ML estimates for known or invented materials (not simulated directly)

When CrGe₂ (space group I4/mmm, #139) is calculated with ML-r²SCAN, the vibrational free energy at 298 K is -15 meV/atom.
We ran ML-r²SCAN on BaCo₂Ga₂ (space group I4/mmm, #139) and found that its optical reflectivity R at 550 nm is 49.4 %.
We ran ML-r2SCAN shifted to the HSE06 gap on ruthenium sesquisilicide (space group Pbcn, #60) and found that its ideal PCE at 0.5 μm absorber thickness (direct transitions only) is 20.9 %.
We ran ML-HSE on PbSi₂Ga₂O₈ (space group Pnma, #62) and found that its αel is 17.4 Å³ per formula unit.